GaAs1−xPx (x = 0.375)/gallium phosphide heterojunction, (001) orientation, at the in-plane lattice constant of GaAs0.125P0.875; ML-HSE06 + spin-orbit coupling (remark: this method failed a lab check); valence band offset ΔE_v (positive if lower in the second layer) 0.45 eV
gallium arsenide/Hg0.3125Zn0.6875S0.75Te0.25 heterojunction, (110) orientation, at the in-plane lattice constant of Ge; ML-HSE06 + spin-orbit coupling (remark: this method failed a lab check); valence band offset ΔE_v (positive if lower in the second layer) 0.51 eV
Al0.125Ga0.875As0.9375P0.0625/In0.4375Al0.4375Ga0.125As0.0625P0.9375 heterojunction, (001) orientation, at the in-plane lattice constant of GaAs; ML-HSE06 + spin-orbit coupling (remark: this method failed a lab check); valence band offset ΔE_v (positive if lower in the second layer) 0.59 eV
AlxGa1−xAs (x = 0.75)/gallium antimonide heterojunction, (001) orientation, at the in-plane lattice constant of In0.25Ga0.75P; ML-HSE06 + spin-orbit coupling (remark: this method failed a lab check); valence band offset ΔE_v (positive if lower in the second layer) -1.62 eV
indium phosphide/MgS1−xTex (x = 0.375) heterojunction, (001) orientation, at the in-plane lattice constant of InP; ML-HSE06 + spin-orbit coupling (remark: this method failed a lab check); valence band offset ΔE_v (positive if lower in the second layer) 0.40 eV
cadmium telluride/InxGa1−xSb (x = 0.1875) heterojunction, (001) orientation, at the in-plane lattice constant of In0.75Al0.25Sb; ML-HSE06 + spin-orbit coupling (remark: this method failed a lab check); valence band offset ΔE_v (positive if lower in the second layer) -0.82 eV
In0.625Ga0.375P/In0.0625Ga0.9375As on GaAs0.5P0.5(110); ML-HSE06 + spin-orbit coupling (remark: this method failed a lab check); valence band offset ΔE_v (positive if lower in the second layer) -0.44 eV
GaP0.75Sb0.25/Zn0.875Mg0.125Se on Si0.28125Ge0.71875(110); ML-HSE06 + spin-orbit coupling (remark: this method failed a lab check); valence band offset ΔE_v (positive if lower in the second layer) 1.07 eV
AlAs1−xPx (x = 0.4375)/In0.375Ga0.625As0.1875P0.8125 heterojunction, (110) orientation, at the in-plane lattice constant of InP; ML-HSE06 + spin-orbit coupling (remark: this method failed a lab check); valence band offset ΔE_v (positive if lower in the second layer) -0.31 eV
Al0.6875Ga0.3125As0.75P0.25/aluminum arsenide heterojunction, (001) orientation, at the in-plane lattice constant of AlP; ML-HSE06 + spin-orbit coupling (remark: this method failed a lab check); valence band offset ΔE_v (positive if lower in the second layer) 0.06 eV
InxAl1−xN (x = 0.125)/In0.1875Al0.375Ga0.4375N heterojunction, (0001) orientation, at the in-plane lattice constant of AlN; ML-HSE06 + spin-orbit coupling (remark: this method failed a lab check); valence band offset ΔE_v (positive if lower in the second layer) -0.50 eV
aluminum antimonide/In0.375Ga0.625As0.3125Sb0.6875 heterojunction, (110) orientation, at the in-plane lattice constant of AlSb; ML-HSE06 + spin-orbit coupling (remark: this method failed a lab check); valence band offset ΔE_v (positive if lower in the second layer) -0.35 eV
InxAl1−xP (x = 0.6875)/In0.25Al0.75As0.6875Sb0.3125 heterojunction, (001) orientation, at the in-plane lattice constant of InP; ML-HSE06 + spin-orbit coupling (remark: this method failed a lab check); valence band offset ΔE_v (positive if lower in the second layer) -0.52 eV
Si1−xGex (x = 0.59375)/silicon heterojunction, (001) orientation, at the in-plane lattice constant of Si0.375Ge0.625; ML-HSE06 + spin-orbit coupling (remark: this method failed a lab check); valence band offset ΔE_v (positive if lower in the second layer) 0.31 eV
indium arsenide/In0.8125Al0.1875As0.75P0.25 heterojunction, (110) orientation, at the in-plane lattice constant of InP; ML-HSE06 + spin-orbit coupling (remark: this method failed a lab check); valence band offset ΔE_v (positive if lower in the second layer) 0.31 eV
GaAs1−xSbx (x = 0.9375)/AlAs1−xSbx (x = 0.3125) heterojunction, (110) orientation, at the in-plane lattice constant of InP; ML-HSE06 + spin-orbit coupling (remark: this method failed a lab check); valence band offset ΔE_v (positive if lower in the second layer) 1.02 eV